Estimates, from a fitted model

For each compound: ML-estimated band gap [electron volts]; ML-estimated bulk modulus B [GPa]; ML-estimated atomic volume [Å³/atom]; ML-estimated formation energy [eV/atom]; ML-estimated elastic modulus [GPa]
Sr0.75Pb0.25TiO3 is 3.19 153 12.1 -3.23 223
Fe2O5Mo is 1.73 95 12.4 -1.77 91
PbAgTmRb4Se5 is 1.89 23.9 32 -1.27 33.3
AgEu2Cl5 is 3.12 36.0 26 -2.25 36.9
Ba2Al3SmO8 is 5.87 96 15.3 -3.49 121
Yb3AuS7 is 1.30 64 21 -1.44 69
Nd0.1Sb1.9S2O is 1.81 30.5 22 -0.76 45.1
Mo2GaRbO6 is 1.63 109 13.4 -2.10 140
Ag2Se9I6 is 1.52 15.1 32 -0.06 19.5
SrAs0.25P0.75H5O6 is 6.12 43.7 10.1 -1.81 51
Y1.6Er0.4O3 is 5.52 148 14.8 -3.93 177
W2FeGa3Se12 is 1.22 32.6 25 -0.48 45.7
In1.98Cu0.02Se2.99 is 1.61 31.5 28 -0.61 36.8
Pb3Ru2MnNd2O12 is 0.90 116 13.6 -2.00 119
K4Sb2O7 is 3.46 50 17.2 -1.84 63
K0.992Lu1.0741La0.0219Gd0.03Se2 is 3.18 42.2 28 -1.94 64